Estimated by a model fitted to DFT

Q: What does ML-predicted r2SCAN+rVV10 give for a hexagonal WN(10-10)/cubic MgAu(110) junction?
A: The W_sep is 1.4 J/m².

Task: estimate the ML-predicted r2SCAN+rVV10 result for a MgCu2-type ZrW2(110)/trigonal MgBe2N2(0001) junction (remark: this method failed a lab check: work of separation).
Answer: W_sep 1.9 J/m²